Estimates, from a fitted model

# ML-estimated atomic volume [Å³ per atom]; ML-estimated melting temperature [kelvin]; ML-estimated formation enthalpy [eV/atom]; ML-estimated total thermal conductivity [W m⁻¹ K⁻¹]
La-Sn-Pb compound LaSn0.4Pb1.6 | 30 1300 -0.66 11.0
Ti0.6Sn0.4Te2 | 29 1100 -0.56 1.84
FeMoHSO7 | 12.4 860 -1.6 1.99
AgC4NF9 | 12.9 350 -1.3 1.00
barium scandium titanium oxide Ba3Sc2TiO9 | 14.0 2200 -3.5 3.02
PF3 | 17.5 180 -2.4 1.72
Ba5Ge2C2 (Pbam) | 32 1200 -0.36 0.85
Sc2Al3Si2 | 17.0 1600 -0.57 30.7
Na2Ge3As3 | 24 860 -0.28 2.41
Ga8H3ClN2 | 15.7 670 -0.25 2.54
Ca3TaAs3O | 24 1700 -1.5 1.99
TmAlAu2 | 18.7 1600 -0.8 22.6
Al2F2Fe2O6Sn | 11.0 1600 -2.6 2.92
Co-Ni-Ag-Pt compound Co2NiAg4Pt | 14.6 1200 0.11 43.9
Cu2AsO4F | 11.6 1200 -1.3 3.08
barium samarium copper selenide BaSmCuSe3 | 26 1500 -1.8 1.07
SrCaVAs2O9 | 13.3 1500 -2.4 1.96
PrBO3 | 12.1 1800 -3.4 2.66
H6C5S1.92W0.08O (No. 14) | 11.6 450 -0.08 3.03
Li3CuAsKBrO5 (No. 62) | 14.4 1100 -1.8 1.86
K2SrMgV2O8 (No. 164) | 14.8 1400 -2.7 2.27
ReB6H6O6 | 10.3 640 -1.3 3.08
aluminum indium antimonide Al0.06In0.94Sb | 34 810 -0.15 6.0
KDy(TeO4)2 | 14.3 1500 -1.9 2.70
TbMn6Sb6 | 21 1300 -0.35 6.8
RbCu3Pb2S5 | 23 930 -0.51 0.59
K2Mg2As0.3P2.7NO9 | 13.4 1300 -2.5 1.75
Na6Sb5Te8O35 | 13.2 1200 -1.5 3.42
Zn2Eu3Mn2Sr2O12 | 12.3 1800 -2.8 2.27
potassium europium fluoride KEu3F10 | 14.1 1300 -4.0 2.38
Lu5Ti2CuS5O7 | 15.0 1900 -2.9 2.11
lutetium iron silicide LuFeSi | 16.7 1800 -0.63 7.3